Estimated by a model fitted to DFT

P63/mmc ScTe(10-13) on P-3m1 La2O3(0001); ML-predicted r2SCAN+rVV10 (remark: this method failed a lab check: work of separation); W$_{sep}$ 1.37 J/m^2
TiGe$_{2}$(111) [Fddd] on SrN$_{6}$(011) [Fddd]; ML-predicted r2SCAN+rVV10 (remark: this method failed a lab check: work of separation); W$_{sep}$ 0.44 J/m^2
Sn(100)/OsO$_{2}$(110) interface; ML-predicted r2SCAN+rVV10 (remark: this method has passed no lab check, and failed one on pairs that react); W$_{sep}$ 1.79 J/m^2
P63/mmc NiAs(10-10) on P63/mmc Be(10-11); ML-predicted r2SCAN+rVV10; W$_{sep}$ 1.91 J/m^2